Estimates, from a fitted model

# ML-estimated band gap [eV]; ML-estimated static dielectric constant; ML-estimated coefficient of thermal conductivity [W/(m K)]
CuSi0.5Ge1.5As3 is 0.71 16.3 4.2
cubic SnRb2Br3F3 (Fm-3m) is 3.4 6.9 0.78
W2NbKO7 is 1.2 26.9 3.4
P4S10 is 3.1 6.1 3.6
Rb0.32K3.68Ti2PO4F9 is 4.0 7.6 1.2
Zn0.48Cd0.52S is 2.9 8.6 6.0
K2CdSnS4 (Pc) is 2.8 8.9 1.2
K2Te0.6Se2.4 is 1.5 9.4 0.76
PbCl1.8F0.2 is 4.4 36.5 0.46
Nd2Rb3Br9 is 4.6 8.1 0.49
CdF0.4H1.6 is 3.3 14.1 2.2
SnScTe3 is 0.52 19.3 1.1
ZnAsS3 is 2.4 13.7 1.5
trigonal Al0.01Sn0.99Se2 (P-3m1) is 1.2 17.7 5.0
LaBS2.7Se0.3 is 2.7 13.5 1.3
Sn6NiTe10 is 0.29 57 0.65